Crystal & Method & Remark & Work of separation [J/m²] \\
\hline
Al(001) on TiC(001) (rock salt structure) & ML-r²SCAN+rVV10 & this method failed a lab check & 2.18 \\
Re(0001) on B-ended ReB2(0001) (rhenium diboride structure) & ML-r²SCAN+rVV10 & this method failed a lab check & 4.34 \\
film of Ni(111) on WSi2(101) & ML-r²SCAN+rVV10 & this method failed a lab check & 4.28 \\
film of Os(0001) on MgF2(101) & ML-r²SCAN+rVV10 & this method failed a lab check & 0.64 \\